# Machine-learning estimates for real and hypothetical materials

When a N atom occupying a S lattice site in orthorhombic KAgS in Pnma, orthorhombic is calculated with ML-r2SCAN+rVV10 with HSE06 band edges (remark: further charges may be stable), the transition level above valence band (+1/0) is 0.36 eV. We ran ML-r2SCAN+rVV10 on monoclinic Fr4BiPb2Br6Cl5 in P21/c, monoclinic and found that its energy of formation is -1.65 eV per atom. We ran ML-DFT (r2SCAN) on a (210)-oriented surface of orthorhombic iron monocarbide (FeC) in Pnma, orthorhombic and found that its adsorption energy of Cl by r2SCAN is -1.07 eV. We ran ML-hybrid DFT (HSE06) on Zn2BeTe3 in Cmc21 and found that its electronic permittivity is 7.16. We ran ML-DFT (r2SCAN) on Ce2AlSc4 in P-4m2 and found that its predicted band gap is 0.00 eV. We ran ML-DFT (r2SCAN) on orthorhombic MgSrO2 in Cmmm, orthorhombic and found that its bulk modulus is 103 GPa. When a (113)-oriented surface of tetragonal Ti3NbCdFe3 in P4/mmm, tetragonal is calculated with ML-DFT (r2SCAN), the work function is 3.90 eV. When a Be5Au/BAs(001) Schottky contact is calculated with ML-DFT (r2SCAN), the interface energy is 1.08 J/m². We ran ML-r2SCAN+D3 on a-Ge15Si32Se53 (at.%) (remark: a learned potential made the glass) and found that its formation energy is -0.23 eV/atom. We ran ML-r2SCAN with HSE06's shift on a-CaO–Al2O3–SiO2–Nb2O5 (73.1 mol% CaO, 9.1 mol% Al2O3, 12.6 mol% SiO2, 5.1 mol% Nb2O5) (remark: a learned potential made the glass; this method failed a lab check) and found that its predicted Tauc gap is 4.92 eV. When a-La0.8P0.2O1.7/1L WS2 is calculated with ML-r2SCAN with hybrid band edges (remark: a learned potential made the glass; this method failed a lab check), the electron barrier is 3.54 eV. When the CdSe–In0.25Al0.625Ga0.125Sb heterointerface grown on GaSb(110) is calculated with ML-HSE06 + spin-orbit coupling (remark: this method failed a lab check), the electron barrier from the first layer into the second is 1.18 eV. We ran ML-r2SCAN+rVV10 on monoclinic AlMoS2 in P21/m, monoclinic and found that its predicted band gap is 0.00 eV. We ran ML-DFT (r2SCAN) on the (001) surface of BaBi2B4O10 in P-1 (from the bulk band edges) and found that its ionization potential is 5.70 eV. When Ag migration by the interstitial mechanism in AgAlO2 in R-3m (charge: 1, path: the easiest) is calculated with ML-HSE06 on a learned potential's paths, the migration barrier is 0.16 eV. When tetragonal Sr3CoGe3O10 in P4/n, tetragonal is calculated with ML-r2SCAN+U+rVV10, the predicted band gap is 2.88 eV. We ran ML-r2SCAN+rVV10 with HSE06 band edges on Pm-3m BaSnO3(100) on Fddd SrN6(113) and found that its valence offset (film less substrate) is -0.34 eV. We ran ML-hybrid DFT (HSE06) on monoclinic Li4Sc3InSi8O24 in P2, monoclinic and found that its predicted band gap is 6.70 eV. When a-Nb33Zr9Ge21S37 (at.%) is calculated with ML-r2SCAN+rVV10 (remark: a learned potential made the glass), the formation energy is -0.71 eV/atom. We ran ML-DFT (r2SCAN) on the (001) surface of CdCu2F6 in C2/m and found that its ionization potential is 7.07 eV. We ran ML-DFT (r2SCAN) on tetragonal AlVGa3Co3 in P42/nmc, tetragonal and found that its bulk modulus is 160 GPa. We ran ML-r2SCAN+rVV10 on a-Si0.6Zn0.27Ca0.13O0.73N0.58 (remark: a learned potential made the glass) and found that its formation energy is -1.93 eV/atom. We ran ML-DFT (r2SCAN) on the Ga impurity in Cu at T = 700 K and found that its free energy of segregation to grain boundaries is -0.22 eV. We ran ML-DFT (r2SCAN) on amorphous SiO2/HfO2 with an oxide layer of 75% In and 25% Sn (remark: a learned potential made the glass; this method failed a lab check; the HfO2 is largely crystalline) and found that its threshold shift is -0.126 V. We ran an ML model of a learned potential on a-GeO2–MgO (72 mol% GeO2, 28 mol% MgO) and found that its density is 3.43 g/cm³. When rhombohedral Zn4Si3O10 in R-3, rhombohedral is calculated with ML-DFT (r2SCAN), the static permittivity is 7.9. We ran ML-r2SCAN+rVV10 on Ac(100) (Fm-3m) on Si(100) (Fd-3m) (remark: this method failed a lab check) and found that its work of separation is 2.42 J/m². We ran ML-r2SCAN with HSE06's shift on a-Ta2O5–La2O3–SnO2 (50.5 mol% Ta2O5, 29.7 mol% La2O3, 19.8 mol% SnO2) (remark: a learned potential made the glass; this method failed a lab check) and found that its predicted Tauc gap is 4.84 eV. When Sc4Al2Mo6O27 in I4/mmm is calculated with ML-DFT (r2SCAN), the electronic permittivity by r2SCAN is 3.61. When Zr3AlN(001) (Cmcm) on CdS(110) (F-43m) is calculated with ML-r2SCAN+rVV10 (remark: this method failed a lab check), the work of separation is 2.07 J/m². We ran ML-DFT (PBEsol) on a (001)-oriented surface of orthorhombic La12MoAu7O4 in Ccce, orthorhombic and found that its surface energy is 0.87 J/m². We ran ML-r2SCAN with HSE06 band edges on WB2 on α-Ga2O3(0001) (remark: this method failed a lab check) and found that its electron barrier is 0.47 eV.